Estimates, from a fitted model

Columns: ML-estimated static dielectric constant; ML-estimated optical dielectric constant
Ba4B2CS9 10, 4.38
Ba2Mg0.9Zn0.1WO6 19, 4.14
barium cobalt titanium oxide Ba2CoTi2O7 (P-421m, #113) 16, 3.78
CsHSe0.3S0.7O4 5.6, 2.28
platinum oxide Pt2O7 8, 7.6
samarium europium oxide SmEuO3 21, 4.28
KAlMo2Se8 10, 6.5
strontium calcium niobium oxide Sr2Ca3Nb4O15 (P-3m1, #164) 41, 4.32
gadolinium sodium titanium sulfide GdNaTi2S6 (R3c, #161) 35, 9.3
cadmium lutetium oxide CdLu2O4 (P21/c, #14) 14, 3.88
lithium iron tin oxide LiFeSn3O8 16, 4.25
PbMn0.09Ti0.91O3 100, 5.9
Bi3TaSc4Ba2O15 56, 5.1
tin palladium fluoride SnPdF6 5.3, 2.39
bismuth yttrium vanadium oxide Bi0.08Y0.92VO4 12, 4.05
SmTaGe4Sb2O15 15, 3.76
TiBr (titanium(I) bromide) (R-3m, #166) 10, 6.5
La0.08Bi1.92O3 43, 6.0
Cu0.44Mg0.56O 12, 5.1
palladium bromide PdBr 10, 7.5
ZnBa2C2O7 9, 2.94
lead titanium tin oxide PbTi0.8Sn0.2O3 (P4mm, #99) 220, 5.8
Li3.12N0.05P0.95O4 6.0, 2.38